Estimated by a model fitted to DFT

ML-r2SCAN predicts that O on Si moving with a neighbouring V_Si carrying total charge -2 in 3C-SiC has a migration enthalpy of 5.44 eV.